Surrogate-model predictions

We ran ML-r²SCAN+rVV10 on TiAl3 (112) grown on PrMg2 (110) and found that its work of separation is 2.2 J/m². When AuSn (10-10) grown on ZnTe (100) is calculated with ML-r²SCAN+rVV10 (remark: this method failed a lab check: work of separation), the work of separation is 0.62 J/m². We ran ML-r²SCAN+rVV10 on Ti3B4 (001) grown on LiI (100) (remark: this method failed a lab check: work of separation) and found that its work of separation is 0.64 J/m². We ran ML-r²SCAN+rVV10 on C2/m Nb2Se(001) on P4/mcc TaTe4(100) and found that its work of separation is 0.68 J/m². When body-centered cubic W (111) grown on MgAu (110) is calculated with ML-r²SCAN+rVV10, the work of separation is 2.9 J/m². We ran ML-r²SCAN+rVV10 on Pna21 BiInO3(110) on P-3m1 Ag2BaS2(10-11) and found that its work of separation is 0.73 J/m². When Fm-3m Pt(110) on P63/mmc Ru2B3(10-10) is calculated with ML-r²SCAN+rVV10, the work of separation is 4.49 J/m². When SrRuO3 (100) grown on Zr5Te4 (100) is calculated with ML-r²SCAN+rVV10, the work of separation is 2 J/m². When YSe (100) grown on TaMoN (001) is calculated with ML-r²SCAN+rVV10, the work of separation is 1.08 J/m². We ran ML-r²SCAN+rVV10 on ScAs (100) grown on TiIr3 (100) and found that its work of separation is 3.98 J/m². We ran ML-r²SCAN+rVV10 on Pb(111) on ZrSi2(001) (C49 structure) (remark: this method has passed no lab check, and failed one on pairs that react) and found that its work of separation is 1.25 J/m². When I4/mmm Pt2Si(101) on I4/mmm Hf3Te2(001) is calculated with ML-r²SCAN+rVV10, the work of separation is 0.89 J/m².